# Approximate values from a learned model for possibly hypothetical materials (not calculations)

[ML-DFT-r2SCAN] Y10Pt5Bi (I422): predicted band gap = 0.0 eV
[ML-DFT-r2SCAN] YMgCu2Si2 (P-3m1): K_0 = 99 GPa
[ML-DFT-HSE06] SbAuAl4Se8 (P-4m2): predicted band gap = 1.2 eV
[ML-r2SCAN+rVV10 with HSE06 band edges] F-43m BeS(111)A on P63/mmc Al5C3N(0001), fit 2: ΔE_v (BeS relative to Al5C3N) = -0.5 eV
[ML-DFT-PBEsol] Sr2CoOsO6 (I4/m): ρ(300 K) = 77 μΩ-cm
[ML-HSE06 with spin–orbit coupling] InxGa1−xAs (x = 0.1875)–GaP heterointerface (substrate: GaAs(110)) (remark: this method failed a lab check): ΔE_v (In0.1875Ga0.8125As relative to GaP) = 0.4 eV
[ML-DFT-r2SCAN] GeB2Sb4Te11 (C2), (11-1) surface: E_surf = 0.1 J/m2
[ML-DFT-r2SCAN] GaZrTaO6 (P42nm), (100) surface: ionization potential = 8.0 eV
[ML-DFT-r2SCAN] Sr5Mn5Ge (P4/mmm): K_0 = 28 GPa
[ML-r2SCAN+rVV10 with HSE06 band edges] Pm-3m CsPbF3(100) on P212121 BaGeO3(001): ΔE_v (CsPbF3 relative to BaGeO3) = 2.3 eV
[ML-DFT-r2SCAN] non-crystalline CoB (atomic ratio Co:B = 64:36) (remark: a learned potential made the glass): mass per unit volume = 7.9 g cm⁻³
[ML-DFT-r2SCAN] NiCo3 (I4/mmm), (213) surface: E_vac − E_F = 4.6 eV
[an ML model of a dielectric-dependent hybrid with spin–orbit coupling] NaTaxNb1−xO3 (x = 0.25)–KNbO3 heterointerface (substrate: CaZr0.75Ti0.25O3(001)) (remark: this method failed a lab check): ΔE_v (NaTa0.25Nb0.75O3 relative to KNbO3) = -0.1 eV
[ML-r2SCAN+rVV10 with HSE06 band edges] Pd(100) [Fm-3m] contact to Cd2GeAs4(001) [Pnma] (remark: this method failed a lab check): barrier height Φ_Bn = 0.6 eV
[ML-r2SCAN+rVV10] Y6HgAl3Se2 (Cm): K_0 = 69 GPa
[ML-DFT-r2SCAN] NbCo2Ga (Fm-3m): shear elastic modulus = 103 GPa
[ML-r2SCAN+rVV10] AlSbTe glass (atomic ratio Al:Sb:Te = 22:36:42) (remark: a learned potential made the glass): elastic modulus = 29 GPa
[ML-DFT-r2SCAN] Gd4BaO4 (P-42m): heat of formation = -2.7 eV/atom
[ML-DFT-r2SCAN] a-ZrO2 with a Ga3Ag overlayer (remark: a learned potential made the glass; this method failed a lab check): effective metal work function = 3.9 eV
[ML-r2SCAN+rVV10] Ibam SiSe2(010) on P21/c HfO2(10-1) (remark: this method failed a lab check): ideal work of separation = 0.4 J/m2
[ML-DFT-HSE06] bismuth antimonate (BiSbO4) (C2/c), tin substituting for bismuth (remark: further charges may be stable): donor level (+/0) above E_v = 1.7 eV
[ML-r2SCAN+rVV10] amorphous P5Sb2Se93 (remark: a learned potential made the glass): formation energy = 0.1 eV/atom
[ML-HSE06 with spin–orbit coupling] InxGa1−xP (x = 0.5)–InxAl1−xAs (x = 0.3125) heterointerface (substrate: GaAs(001)) (remark: this method failed a lab check): ΔE_v (In0.5Ga0.5P relative to In0.3125Al0.6875As) = -0.2 eV
[ML-DFT-r2SCAN] Sr6La2Zn3Ga8Ag (I-4c2): K_0 = 42 GPa
[ML-DFT-r2SCAN] a-SiO2/a-HfO2 interface with Mo–Zn oxide interlayer (cation ratio 75:25) (remark: a learned potential made the glass; this method failed a lab check; the HfO2 is largely crystalline): V_t shift = -0.23 V
[ML-r2SCAN+rVV10] Al5SbSi2Te4 (C2/m): K_0 = 32 GPa
[ML-r2SCAN with HSE06 band edges] Th2COTe (I-4m2), tellurium interstitial (remark: further charges may be stable): donor level (+/0) above E_v = 0.7 eV
[ML-r2SCAN+U] AcCo6B3O12 (Pnma), at 300 K: lattice thermal conductivity κ_pure of isotopically pure material = 3.0 W m-1 K-1
[ML-r2SCAN with HSE06 band edges] ZrSi2/ZnO(000-1) contact (remark: this method failed a lab check): barrier height Φ_Bn = 0.2 eV
[ML-DFT-HSE06] La12Al20O47Te (P1): predicted band gap = 3.5 eV
[ML-DFT-r2SCAN] FeRu2Si3 (P212121), (103) surface: E_vac − E_F = 4.9 eV
[ML-DFT-r2SCAN] Mn4GaSiC2 (P-6m2): K_0 = 170 GPa